RhV$_{2}$YO$_{8}$ (Fd-3, No. 203) was studied in ML-QSGW, where its predicted energy gap equals 4.28 eV.
Within ML-HSE06, Mg3Zn7SnF23 (Cmce) is found to have a predicted energy gap of 1.67 eV.
Within ML-GW (G0W0@r2SCAN), CsLuF4 (Cmcm) is found to have a predicted energy gap of 10.14 eV.
Bi$_{4}$CaSrS$_{8}$ (Pnma, No. 62) was studied in ML-HSE06, where its predicted energy gap equals 1.99 eV.
Rb3NaAg2As2 (Pm) was studied in ML-GW (G0W0@r2SCAN), where its predicted energy gap equals 1.83 eV.
Ag$_{2}$Ga$_{2}$InCr$_{3}$Se$_{9}$ (I-42m, No. 121) was studied in ML-HSE06, where its predicted energy gap equals 0.00 eV.
Within ML-HSE06, Zn$_{2}$Au$_{2}$F$_{7}$ (P-1, No. 2) is found to have a predicted energy gap of 0.70 eV.
Within ML-DD-RSH-CAM with spin-orbit coupling, GaSr$_{3}$HO$_{4}$ (Pnma, No. 62) is found to have a predicted energy gap of 6.89 eV.
FePtSi2 (P21/c) was studied in ML-HSE06, where its predicted energy gap equals 0.00 eV.
Y$_{4}$Ca$_{2}$BaS$_{9}$ (P-1, No. 2) was studied in ML-HSE06, where its predicted energy gap equals 2.85 eV.
IrIn$_{5}$Gd$_{2}$O$_{9}$ (Cmcm, No. 63) was studied in ML-HSE06, where its predicted energy gap equals 1.62 eV.
Within ML-HSE06, Mg$_{2}$GeSiN$_{4}$ (Pc, No. 7) is found to have a predicted energy gap of 4.90 eV.
FeCoLi$_{3}$S$_{4}$ (Cm, No. 8) was studied in ML-HSE06, where its predicted energy gap equals 2.28 eV.
Within ML-HSE06, IrCoV$_{2}$Ge$_{2}$ (Pm, No. 6) is found to have a predicted energy gap of 1.22 eV.
InLaSrO$_{4}$ (Pca2$_{1}$, No. 29) was studied in ML-HSE06, where its predicted energy gap equals 4.27 eV.
Within ML-HSE06, Ti2GaN (P63/mmc) is found to have a predicted energy gap of 0.00 eV.
Sn$_{2}$Cd$_{2}$As$_{3}$P (C2, No. 5) was studied in ML-GW (G0W0@HSE06), where its predicted energy gap equals 0.59 eV.
Within ML-HSE06, PaLa$_{4}$Rb$_{2}$As$_{2}$S$_{12}$ (P-1, No. 2) is found to have a predicted energy gap of 1.92 eV.
CdCaSr$_{2}$Ge$_{2}$S$_{8}$ (P-1, No. 2) was studied in ML-HSE06, where its predicted energy gap equals 3.31 eV.
Sr$_{4}$NaSiS$_{4}$ (Pban, No. 50) was studied in ML-DD-RSH-CAM with spin-orbit coupling, where its predicted energy gap equals 1.98 eV.
Within ML-HSE06, Ge$_{2}$AgO (I-4m2, No. 119) is found to have a predicted energy gap of 0.00 eV.
Within ML-DD-r2SCANH with spin-orbit coupling, C$_{3}$H$_{5}$LiO$_{4}$ (P2$_{1}$/c, No. 14) is found to have a predicted energy gap of 9.67 eV.
Within ML-HSE06, C$_{11}$H$_{19}$NO$_{6}$ (P-1, No. 2) is found to have a predicted energy gap of 5.42 eV.
Within ML-HSE06, Ti₆MnZnO₄ (titanium manganese zinc oxide) (P1) is found to have a predicted energy gap of 0.00 eV.
TlHoS2 (P21/c) was studied in ML-DD-r2SCANH with spin-orbit coupling (remark: 4f levels left out), where its predicted energy gap equals 2.36 eV.
GaAu$_{3}$O$_{4}$ (C2, No. 5) was studied in ML-QSGW, where its predicted energy gap equals 1.58 eV.
ZrScLaBaO$_{6}$ (C2/m, No. 12) was studied in ML-HSE06, where its predicted energy gap equals 5.12 eV.
Zn2Be3Te5 (Pa-3) was studied in ML-HSE06, where its predicted energy gap equals 2.56 eV.
AlCuI$_{2}$Br$_{2}$ (C2, No. 5) was studied in ML-HSE06, where its predicted energy gap equals 3.92 eV.
Mo$_{3}$O$_{5}$ (Cccm, No. 66) was studied in ML-GW (G0W0@r2SCAN), where its predicted energy gap equals 0.31 eV.
ZrZnBi$_{2}$O$_{6}$ (P312, No. 149) was studied in ML-G0W0 with spin-orbit coupling, where its predicted energy gap equals 3.67 eV.
Within ML-HSE06, Lu(ClO4)3·3H2O (P-1) is found to have a predicted energy gap of 8.00 eV.